Estimates, from a fitted model

# ML-estimated Debye temperature [kelvins]; ML-estimated temperature of fusion [kelvin]; ML-estimated thermal conductivity [W/(m K)]; ML-estimated bulk modulus B [GPa]
Sr0.1Ca0.9Co1.86As2 | 269 1400 14 64
Sr3Bi2As4O16 | 340 1400 1.5 77
HfGaRh3 | 335 1800 2.9 209
Ba3Fe4O9 | 354 1800 3.7 89
Cs2LiSb | 123 840 0.76 13.0
TiCuSb | 299 1400 6.7 93
Nd2Mn2V3Si10 | 520 1600 5.8 133
KCo2Sb2 | 208 1200 12 40.4
Ca2Ag6P5 | 230 1200 13 71
Ni6Co6C | 425 1400 31 216
ZrCuP (P-62m, #189) | 412 1800 9 140
Cu3NbS2.65Se1.35 | 277 1300 2.9 43.7
LaHf2 | 177 1800 10 63
Cr2F | 426 1600 7.6 118
FeS0.077Se0.886 | 214 1200 3.1 36.4
SrCr2Sb2 (I4/mmm, #139) | 213 1400 15 51
TaNi2Sn | 216 1700 14 174
Gd4CoTe4 | 197 1600 0.9 48.9
Ca2EuZn3Sb4 | 215 1300 1.6 44.6
P-62m GdNiAg | 216 1200 17 83
CuVS2 | 325 1400 1.7 96
B2Fe2Tb | 470 1800 24 117
EuZn6 | 301 1000 21 67
AsMo3 | 398 1900 14 236
Mo5Si0.5P2.5 | 445 2000 10 252
CaAg3 | 209 1000 90 62
Zr3Mn7 | 391 1700 6.8 140
CaPd2Cu3 | 321 1400 80 113
Y3PbN | 312 2100 16 92
MnFeGeRh | 331 1500 6.0 173
Ta0.98Mn0.02 | 256 3000 41 202
Ta2.04Nb18.36In3.9Ru5.7 (P4_2/mnm, #136) | 335 2000 13 205